Estimates for ideal, clean interfaces

film of MAX-phase Ti2GaN(0001) on orthorhombic antiperovskite Ba3GeO(010) by estimated r2SCAN+rVV10 (remark: this method failed a lab check: work of separation) → work of separation 1.65 J/m²
film of tetragonal CdSnP2(100) on rhombohedral CuAlO2(01-12) by estimated r2SCAN+rVV10 → work of separation 0.57 J/m²
film of tetragonal CrO2(110) on B2 HoRh(110) by estimated r2SCAN+rVV10 → work of separation 3.3 J/m²
film of orthorhombic ZrGe2(001) on orthorhombic Ni3B(011) by estimated r2SCAN+rVV10 → work of separation 3.65 J/m²
film of B27-TiB(001) on cubic InP(110) by estimated r2SCAN+rVV10 (remark: this method failed a lab check: work of separation) → work of separation 2.27 J/m²
film of chalcopyrite CuInTe2(110) on orthorhombic Si2CN4(100) by estimated r2SCAN+rVV10 → work of separation 0.51 J/m²
film of cubic Sr3SnO(110) on monoclinic ScNbO4(010) by estimated r2SCAN+rVV10 (remark: this method failed a lab check: work of separation) → work of separation 0.96 J/m²
interface between W(110) and YSi(111) by estimated r2SCAN+rVV10 (remark: this method has passed no lab check, and failed one on pairs that react) → work of separation 3.31 J/m²
Fd-3m ZnAl2S4(111) on R-3m TlBiS2(0001) by estimated r2SCAN+rVV10 → work of separation 0.81 J/m²
Fd-3m LaPt2(110) on Pnma GdGaO3(001) by estimated r2SCAN+rVV10 (remark: this method failed a lab check: work of separation) → work of separation 2.13 J/m²
interface between Au(111) and IrO2(100) by estimated r2SCAN+rVV10 (remark: this method has passed no lab check, and failed one on pairs that react) → work of separation 1.6 J/m²
Fd-3m LaPt2(110) on P63/mmc Ti(0001) by estimated r2SCAN+rVV10 → work of separation 4 J/m²
film of tetragonal Ba3TiS5(001) on cubic IrP3(100) by estimated r2SCAN+rVV10 → work of separation 1.23 J/m²
P-6m2 NbN(10-10) on P-6m2 MoP(10-10) by estimated r2SCAN+rVV10 → work of separation 1.05 J/m²
film of MoSi2-type TaNi2(001) on hexagonal NiSb(10-10) by estimated r2SCAN+rVV10 → work of separation 2.87 J/m²
film of monoclinic TiO(20-1) on tetragonal CuAl2(110) by estimated r2SCAN+rVV10 → work of separation 1.97 J/m²
film of hexagonal Be(0001) on tetragonal PbTiO3(100) by estimated r2SCAN+rVV10 (remark: this method failed a lab check: work of separation) → work of separation 1.34 J/m²
film of rhombohedral Ba2PCl(10-14) on cubic PbTe(100) by estimated r2SCAN+rVV10 → work of separation 0.89 J/m²
film of CsCl-type NdZn(100) on antifluorite Be2C(111) by estimated r2SCAN+rVV10 (remark: this method failed a lab check: work of separation) → work of separation 1.44 J/m²
film of MAX-phase Ti2AlN(0001) on cubic Ir(110) by estimated r2SCAN+rVV10 → work of separation 6.35 J/m²
film of tetragonal PbTiO3(100) on tetragonal BaSrTi2O6(110) [perovskite (100)] by estimated r2SCAN+rVV10 → work of separation 2.64 J/m²
film of orthorhombic Y3Ge5(001) on tetragonal BaTiO3(100) by estimated r2SCAN+rVV10 (remark: this method failed a lab check: work of separation) → work of separation 1.26 J/m²
film of tetragonal V5Si3(100) on cubic PbS(100) by estimated r2SCAN+rVV10 (remark: this method failed a lab check: work of separation) → work of separation 2.62 J/m²
film of rhombohedral NaLuS2(0001) on fluorite CaF2(111) by estimated r2SCAN+rVV10 → work of separation 0.38 J/m²
film of orthorhombic ZrGe2(010) on monoclinic ZnAs2(100) by estimated r2SCAN+rVV10 (remark: this method failed a lab check: work of separation) → work of separation 1.4 J/m²
film of tetragonal MoSi2(110) on cubic PtSn2(111) by estimated r2SCAN+rVV10 → work of separation 1.86 J/m²
film of chalcopyrite ZnSnSb2(110) on tetragonal InGaSb2(100) [zincblende (110)] by estimated r2SCAN+rVV10 → work of separation 1.29 J/m²
film of cubic CaSe(100) on rhombohedral KSmS2(0001) by estimated r2SCAN+rVV10 → work of separation 0.19 J/m²
film of cubic YMg(100) on spinel ZnCr2O4(100) by estimated r2SCAN+rVV10 (remark: this method failed a lab check: work of separation) → work of separation 4.05 J/m²
film of hexagonal Sc5Si3(10-10) on orthorhombic Ba3P4(010) by estimated r2SCAN+rVV10 (remark: this method failed a lab check: work of separation) → work of separation 1.44 J/m²
Fd-3m LaPt2(110) on R-3m Sr3V2O8(01-12) by estimated r2SCAN+rVV10 (remark: this method failed a lab check: work of separation) → work of separation 1.5 J/m²
interface between TiAl(101) and NbC(001) by estimated r2SCAN+rVV10 (remark: this method has passed no lab check, and failed one on pairs that react) → work of separation 2.8 J/m²